Estimated by a model fitted to DFT

Crystal & Method & Remark & Work of separation [J/m²] \\
\hline
fcc silver(100)/rhombohedral RbTbSe$_{2}$(11$\bar{2}$0) & surrogate r2SCAN+rVV10 & this method failed a lab check: work of separation & 0.8 \\
monoclinic bismuth dioxide (111)/monoclinic scandium tantalate (110) & surrogate r2SCAN+rVV10 & - & 1.3 \\
hexagonal manganese arsenide (10$\bar{1}$0)/tetragonal barium ditelluride (101) & surrogate r2SCAN+rVV10 & this method failed a lab check: work of separation & 1 \\
P21/m ZrTe3(001) on Pm-3m SrMg(100) & surrogate r2SCAN+rVV10 & - & 1.5 \\
Pm-3m YbPd(110) on Imma MgB7(010) & surrogate r2SCAN+rVV10 & this method failed a lab check: work of separation & 2.9 \\
Fm-3m Li2Te(110) on I-42d CuInS2(110) & surrogate r2SCAN+rVV10 & - & 0.5 \\
cubic lead telluride (110)/orthorhombic silver thiophosphate (100) & surrogate r2SCAN+rVV10 & - & 0.6 \\
tetragonal Ir$_{3}$Si(001)/trigonal silver subfluoride (10$\bar{1}$0) & surrogate r2SCAN+rVV10 & - & 2.1 \\
WC-type molybdenum phosphide (0001)/chalcopyrite magnesium germanium phosphide (110) & surrogate r2SCAN+rVV10 & this method failed a lab check: work of separation & 3.6 \\
L12 trinickel silicide (111)/cubic NiMnSb(111) & surrogate r2SCAN+rVV10 & - & 3.6 \\
tetragonal Ta$_{2}$Ni(211)/trigonal erbium oxyselenide (0001) & surrogate r2SCAN+rVV10 & this method failed a lab check: work of separation & 2.5 \\
cubic strontium zirconate (100)/hexagonal lanthanum fluoride selenide (10$\bar{1}$0) & surrogate r2SCAN+rVV10 & - & 1.2 \\
I4/mmm TiGa3(112) on Pm-3m Ca3BiN(110) & surrogate r2SCAN+rVV10 & this method failed a lab check: work of separation & 1.1 \\
I41/amd YSi2(101) on Pm-3m SrTiO3(100) & surrogate r2SCAN+rVV10 & this method failed a lab check: work of separation & 2 \\
tetragonal Cr$_{5}$B$_{3}$(001)/pyroxene-type BiGaO$_{3}$(001) & surrogate r2SCAN+rVV10 & this method failed a lab check: work of separation & 2.7 \\
cubic potassium selenide (110)/pyrochlore lanthanum zirconate (110) & surrogate r2SCAN+rVV10 & - & 0.6 \\
tetragonal hafnium oxide (001)/trigonal MgBe$_{2}$N$_{2}$(0001) & surrogate r2SCAN+rVV10 & - & 1.2 \\
hexagonal SrAg$_{5}$(11$\bar{2}$1)/pyroxene-type BiGaO$_{3}$(100) & surrogate r2SCAN+rVV10 & this method failed a lab check: work of separation & 1.2 \\
cubic Co$_{2}$MnGa(100)/rhombohedral LiPb(10$\bar{1}$1) & surrogate r2SCAN+rVV10 & - & 2.3 \\
orthorhombic iridium monosilicide (011)/trigonal dititanium oxide (01$\bar{1}$1) & surrogate r2SCAN+rVV10 & - & 3.6 \\
fcc platinum(111)/tetragonal silver pertechnetate (112) & surrogate r2SCAN+rVV10 & this method failed a lab check: work of separation & 1 \\
trigonal zirconium ditelluride (0001)/β-W(111) & surrogate r2SCAN+rVV10 & - & 2.2 \\
P4/mmm TiAl(110) on Fm-3m RbCl(100) & surrogate r2SCAN+rVV10 & this method failed a lab check: work of separation & 0.3 \\
NiAs-type rhodium monotelluride (10$\bar{1}$0)/hexagonal Ta$_{4}$AlC$_{3}$(0001) & surrogate r2SCAN+rVV10 & - & 3.2 \\